Surrogate-model predictions

ML-HSE06 run on 2H-MoS2, Na_i-Ta_Mo pair finished: E_bind (isolated defects minus complex) for (Ta_Mo-Na_i)[0] formed from Ta_Mo[−] + Na_i[+] = 0.38 eV